Compound  Symmetry  Theory  Bulk modulus B<sub>0</sub> [GPa]
ReTeSe  Pmn21  ML-r2SCAN  75
La<sub>4</sub>Pd<sub>3</sub>Au  Pmm2  ML-r2SCAN  70
Na2MnTlF6  I4/mmm  ML-r2SCAN+U  46.5
As<sub>4</sub>O<sub>5</sub>(PO<sub>4</sub>)<sub>2</sub>  R3  ML-r2SCAN+U  33.9
Co<sub>2</sub>Bi<sub>2</sub>SeSb  R3m  ML-PBEsol  74
K<sub>4</sub>W<sub>2</sub>S<sub>11</sub>  P-1  ML-r2SCAN+rVV10  18.1
NiPt6Cu  P4/mmm  ML-r2SCAN  248
BaSrCr<sub>2</sub>Sn<sub>4</sub>  R-3m  ML-r2SCAN  41.9
Zr<sub>5</sub>Mn<sub>4</sub>Pt  P4/mmm  ML-r2SCAN  93
Sc<sub>2</sub>Al<sub>30</sub>Zn<sub>4</sub>Cr<sub>3</sub>  Fd-3m  ML-r2SCAN  97
Ca<sub>2</sub>Sc<sub>2</sub>InO<sub>2</sub>  I4/mmm  ML-r2SCAN  79
MoNiP2  P-1  ML-r2SCAN  194
CsGaP2  P21/c  ML-r2SCAN  28.1
Zn2SnSeTeI4  Pmm2  ML-r2SCAN+rVV10  18.4
Cd<sub>2</sub>Ge<sub>3</sub>Si<sub>2</sub>S  P-4m2  ML-r2SCAN+rVV10  71
Ca<sub>6</sub>YCo(BO<sub>3</sub>)<sub>6</sub>  R3m  ML-r2SCAN+U  118
InPTe<sub>4</sub>  P-42c  ML-r2SCAN  13.3
Ge<sub>2</sub>SiSb<sub>4</sub>  R3m  ML-r2SCAN+rVV10  39.0
Sr<sub>2</sub>CePaN<sub>4</sub>  P2/m  ML-r2SCAN  120
ordered inverse spinel magnesium indate  P4<sub>1</sub>22  ML-r2SCAN  156
Ti<sub>8</sub>Cr<sub>8</sub>Co<sub>9</sub>Te<sub>10</sub>  R-3m  ML-PBEsol  143
CeIr<sub>4</sub>C<sub>4</sub>  I4<sub>1</sub>/acd  ML-r2SCAN  256
Cs<sub>2</sub>KGa<sub>33</sub>Sb<sub>18</sub>  P4/nmm  ML-r2SCAN+rVV10  42.7
Ba<sub>3</sub>Be<sub>2</sub>SnMo<sub>9</sub>O<sub>24</sub>  P6<sub>3</sub>mc  ML-r2SCAN+U  140
K<sub>7</sub>Li<sub>3</sub>Mg<sub>7</sub>O<sub>18</sub>  R-3m  ML-r2SCAN  78
Zr<sub>4</sub>FeSiPd<sub>5</sub>Au  P4/mmm  ML-r2SCAN  162
Mo<sub>20</sub>CrSi<sub>42</sub>  P2  ML-r2SCAN  212
NaLa<sub>4</sub>N<sub>4</sub>  Immm  ML-PBEsol  86
Ca<sub>3</sub>Pd<sub>7</sub>Ga<sub>2</sub>  R-3m  ML-r2SCAN  105
Y4Bi2Te9  P-3c1  ML-r2SCAN+rVV10  45.9
NMoO4  P-1  ML-r2SCAN+U  34.1
Mg<sub>4</sub>Pd<sub>2</sub>AlSn  Pm  ML-r2SCAN  73